Compound; Space group; Method; Predicted Eg [eV]
Y6TiBi2; P-62m, #189; ML-DFT (r2SCAN); 0.00
TiWMg; P4/nmm, #129; ML-DFT (r2SCAN); 0.00
S10Ru15Ir14Zn21; C2/m, #12; ML-DFT (r2SCAN); 0.00
Rb3PaGe2Te6; C2/m, #12; ML-r²SCAN+rVV10; 1.20
Ta8NbW2; I4/mmm; ML-DFT (r2SCAN); 0.00
ordered Ba1.5Sr1.5HgO4; R-3m, #166; ML-r²SCAN+rVV10; 2.72
Rh5Al; P-62m, #189; ML-DFT (r2SCAN); 0.00
LaZn2Ga5; Immm, #71; ML-DFT (r2SCAN); 0.00
Fe5Be5GaSi4; I4, #79; ML-DFT (r2SCAN); 0.00
HfTiMnNiSi2; P31m; ML-r²SCAN+rVV10; 0.00
Ti6NiPt5; C2/m, #12; ML-DFT (r2SCAN); 0.00
silicon monoselenide; P2221, #17; ML-r²SCAN+rVV10; 0.53
AcSeS; Pnma, #62; ML-DFT (r2SCAN); 0.55
Mg19Al2Cd6O28; R3, #146; ML-r²SCAN+U; 2.78
Ca2Ni10Ge7Rh5; P-3m1; ML-DFT (r2SCAN); 0.00
Yb2U2Sn5Pd2Rh2; P4/mbm, #127; ML-DFT (r2SCAN); 0.00